Machine-learning estimates, not calculations

* cubic HfMo₂ (110) grown on hexagonal NdGa₂ (0001): surrogate r²SCAN+rVV10 ideal work of separation 3.7 J/m²
* tetragonal TaNi₂ (110) grown on rhombohedral Ga₂O₃ (10-11): surrogate r²SCAN+rVV10 (remark: this method failed a lab check: work of separation) ideal work of separation 2.9 J/m²
* tetragonal Ti₂N (111) grown on orthorhombic RuGa₂ (111): surrogate r²SCAN+rVV10 (remark: this method failed a lab check: work of separation) ideal work of separation 3.2 J/m²
* hexagonal Ti₂InN (0001) grown on tetragonal Ta₂Ni (211): surrogate r²SCAN+rVV10 ideal work of separation 5.1 J/m²